| crystal | space group | theory | Drude plasma energy ħΩ_p [eV] |
|---|---|---|---|
| PuSe₄V | P4/mmm, No. 123 | ML-r2SCAN+rVV10 | 2.39 |
| Ca₂Sc₆SeTe₃ | Pm, No. 6 | ML-DFT-r2SCAN | 1.72 |
| Bi₂LaRh | C2/c, No. 15 | ML-r2SCAN+rVV10 | 2.78 |
| Cu₅Ni₆W | Cmmm, No. 65 | ML-DFT-r2SCAN | 3.50 |